## Cr₅Ba₃ (P6₃/mcm)
ML-DFT (r2SCAN) results
plasma frequency: 1.69 eV

## Pd₄Cu₅As (C2/m)
ML-DFT (r2SCAN) results
plasma frequency: 4.71 eV